Estimates for ideal, clean interfaces

Ta3AlC2(0001)/6H SiC(0001)A by ML-r2SCAN+rVV10 (remark: this method failed a lab check: work of separation) => ideal work of separation 5.17 J m⁻²
Ru5Si3(100)/WB2(0001) by ML-r2SCAN+rVV10 => ideal work of separation 5.55 J m⁻²